Surrogate-model predictions

Formula	Space group	System	Theory	Remark	Result
2H-AlN	-	Fe at a site normally held by Al and Cl on the N sublattice on neighbouring sites	ML-HSE06	shallow levels aren't counted	energy of the +1/0 transition below the conduction band bottom 0.47 eV
cubic BAs	F-43m	S_As-Co_i complex	ML-predicted HSE06	shallow levels aren't counted	charge transition level (0/-1) below the conduction band minimum 0.08 eV
wurtzite ZnO	P63mc	nearest-neighbour pair of a single C atom replacing O and a single S atom replacing O	ML-estimated HSE06	shallow levels aren't counted	transition level below conduction band (+2/+1) 1.53 eV
sphalerite ZnTe	-	Zr_Zn substitutional defect paired with Na occupying one Zn site at nearest-neighbour distance	ML-estimated HSE06	shallow levels aren't counted	+1/-1 thermodynamic level below the CBM 0.66 eV
diamond-cubic Ge	Fd-3m	interstitial Fe next to interstitial vanadium (V, which isn't a vacancy)	ML-HSE06	shallow levels aren't counted	(+1/+2) thermodynamic transition level below the conduction band edge 0.56 eV
HfZrO4	Pc	In in place of one Hf atom next to a Zr atom occupying an O site, an ordered alloy	surrogate HSE06	shallow levels aren't counted	depth of the -1/-2 level below the CBM 0.87 eV
m-HfO2	-	Fe_i defect adjacent to Ta substituting for Hf	estimated HSE06	shallow levels aren't counted	charge transition level (+2/+1) below the conduction band minimum 2.43 eV
hexagonal GaN	-	Li on Ga's site next to Sn on Ga's site	ML-predicted HSE06	shallow levels aren't counted	transition level below conduction band (0/-1) 2.41 eV
zinc-blende GaAs	F-43m	1NN complex of one O atom in an interstitial position with one Li atom in place of a host Ga atom	estimated HSE06	shallow levels aren't counted	E_C − ε(0/-1) 1 eV
rutile TiO2	-	complex of substitutional phosphorus on the titanium sublattice and a vacant oxygen site	surrogate HSE06	shallow levels aren't counted	CBM-referenced depth of ε(+3/+1) 0.45 eV
4H-SiC	-	one O atom in an interstitial position in the first coordination shell of Au at a site normally held by Si	ML-HSE06	shallow levels aren't counted	-1/-2 transition level relative to the CBM (downward) 0.98 eV
Si2N2O	Cmc21	substitutional Ti on the Si sublattice beside S in place of one O atom	ML-HSE06	shallow levels aren't counted	energy of the +1/0 transition below the conduction band bottom 5.55 eV
HfSiO4	I41/amd	P on Hf's site next to interstitial vanadium (V, which isn't a vacancy)	surrogate DFT-HSE06	shallow levels aren't counted	(2-/1-) level's depth below the conduction band minimum 1.93 eV
monoclinic ZrO2	-	nearest-neighbour pair of an extra C atom between lattice sites and a single Ga atom replacing Zr	ML-HSE06	shallow levels aren't counted	charge transition level (+1/0) below the conduction band minimum 2.12 eV
alpha-quartz SiO2	P3221	single As atom replacing O and substitutional F on the O site on neighbouring sites	estimated HSE06	shallow levels aren't counted	depth of the +1/0 level below the CBM 5.59 eV
α-SnO	-	Al_Sn-La_Sn complex	ML-estimated HSE06	shallow levels aren't counted	E_C − ε(+2/0) 0.54 eV
bixbyite In2O3	Ia-3	single Ni atom replacing In with Ga at a site normally held by In as its nearest neighbour	ML-estimated HSE06	shallow levels aren't counted	CBM-referenced depth of ε(+2/+1) 2.31 eV
bulk hexagonal BN	-	W on B's site next to interstitial F	estimated HSE06	shallow levels aren't counted	charge transition level (+2/+1) below the conduction band minimum 4.63 eV
zinc-blende SiGe	-	N at an interstitial site with an interstitial O atom as its nearest neighbour, an ordered alloy	ML-predicted HSE06	shallow levels aren't counted	transition level below conduction band (0/-1) 0.53 eV
sapphire (Al2O3)	-	substitutional La on the Al sublattice next to an extra, interstitial F atom	ML-predicted HSE06	shallow levels aren't counted	E_C − ε(0/-1) 6.1 eV
beta-Ga2O3	C2/m	substitutional K on the Ga sublattice beside Be replacing a Ga atom	ML-predicted HSE06	shallow levels aren't counted	depth of the +1/0 level below the CBM 3.29 eV
diamond cubic Si	Fd-3m	Li_i interstitial beside nitrogen at a silicon site	ML-predicted HSE06	shallow levels aren't counted	energy of the +1/0 transition below the conduction band bottom 1.13 eV
diamond (C)	-	nearest-neighbor pair of a N_i interstitial and an extra, interstitial hydrogen atom	ML-estimated HSE06	shallow levels aren't counted	transition level below conduction band (0/-1) 0.63 eV
beta-Si3N4	-	interstitial H paired with substitutional Sn on the Si site at nearest-neighbour distance	surrogate HSE06	shallow levels aren't counted	+1/-1 level below the conduction band minimum 2.91 eV
tetragonal rutile SnO2	-	N on O's site next to W on Sn's site	ML-HSE06	shallow levels aren't counted	ε(+1/0) measured down from the conduction band edge 0.02 eV